Crystal  Symmetry  Case  Functional  Remark  Result
Ca2BiO2(PO4)  P-1  Mo on P's site  ML-r2SCAN with HSE06 band edges  further charges may be stable  charge-state transition level (0/−1) referenced to the VBM 4.05 eV
NaHSi2O5  Pnma  (011) surface, from the bulk band edges  ML-hybrid DFT (HSE06)  -  E_vac − E_VBM 8.25 eV
Hf₂TiPt₄In₄  I4̄2m, no. 121  -  ML-DFT (r2SCAN)  -  ε_∞ 18.3
Y₂Ni₂Si₃  Cmcm, no. 63  neutral V_Ni, Ni-rich chemical potentials  ML-DFT (r2SCAN)  -  energy of formation 1.84 eV
MoSi₂(110)–monolayer ZrNCl interface  -  -  ML-r2SCAN+rVV10  -  unrelaxed work of separation W_sep 0.40 J m⁻²
Pd(111)/rock salt-type KBr(110) interface  -  -  ML-r2SCAN+rVV10  this method failed a lab check  ideal work of separation 0.66 J m⁻²
Si₂TePAuO₄  P1̄, no. 2  -  ML-hybrid DFT (HSE06)  -  predicted energy gap 1.70 eV
Tb₂Ti₂O₅S₂  I4/mmm, no. 139  Er_Tb, at the chemical potential limit most favorable to the defect  ML-r2SCAN with HSE06 band edges  further charges may be stable  formation energy for E_F in the middle of the band gap 0.01 eV